Output of a DFT surrogate for known or invented materials

| formula | symmetry | system | theory | κL (isotopically pure) [W m⁻¹ K⁻¹] |
|---|---|---|---|---|
| Ac2NiCrO6 | C2/m | at 300 K | ML-r2SCAN+U | 3.3 |